Estimates, from a fitted model

Columns: ML-estimated electron affinity [electron-volts]; ML-estimated high-frequency dielectric constant; ML-estimated modulus of compression [GPa]; ML-estimated θ_D [K]
germanous oxide is 3.72, 6.1, 39.6, 380
As1 Nb2 Se10 (No. 18) is 4.17, 7.7, 18.5, 173
CsK2P is 0.87, 6.1, 17.7, 169
SiH6CI3N is 2.98, 3.53, 10.0, 158
Ag1 C4 Cs3 N4 S4 is 1.85, 3.02, 12.0, 138
Ba1 Sc4 Te7 is 3.88, 10.1, 42.9, 220
Ru2 S3 (No. 14) is 4.82, 16.3, 173, 466
As1 Cs1 K2 is 0.90, 6.4, 16.5, 157